All values below are estimates from a machine-learned model of what the named method would give, not calculations or measurements. Some random noise has been added.

For Pd on Si's site next to interstitial W in zinc-blende SiGe (F-43m, an ordered alloy), surrogate hybrid DFT (HSE06) gives the binding energy (positive if they attract) (between neutral defects) as about 2.0 eV.
The surrogate DFT (r2SCAN) functional places the relaxed work of separation (impurity left on the energetically preferred surface) for Nb (110) deposited over 11.9 P atoms per square nanometre on Nb2O5 (111) (remark: not checked against measurements) at 0.0 J/m².
Result for the As-on-Si substitution at the junction of ZrC and Si (110) (remark: an idealized interface), surrogate DFT (r2SCAN) level, bulk-to-interface transfer energy (dopant energy at the best interface site minus that in the semiconductor): -1.2 eV.
The entry for the Ge_Ti–Cu_Ti pair in rutile titanium dioxide (P4₂/mnm) records the surrogate hybrid DFT (HSE06) E_bind for neutral pair from neutral constituents (positive means attraction) as 0.47 eV.
Property: pairing energy (isolated neutral defects minus neutral pair, positive if bound); system: a pair of adjacent defects in 1L-WS2 comprising a vacancy left by a missing W atom and the Sc adatom; surrogate hybrid DFT (HSE06) value: 6.16 eV.
Evaluating the relaxed interfacial work of separation for the Bi (0001)/YB6 (111) stack with B at a dose of 1.3e15 cm^-2 between the layers (remark: this method has passed no lab check, and failed one on pairs that react) with surrogate r2SCAN+rVV10 gives 0.6 J/m².
Property: interfacial work of separation (both surfaces relaxed, impurity retained by the one that binds it more strongly); system: NiAl (110) in contact with CoSi2 (110) across an interface containing 5.9e14 atoms/cm² of Cl (remark: not checked against measurements); surrogate DFT (r2SCAN) value: 0.0 J/m².
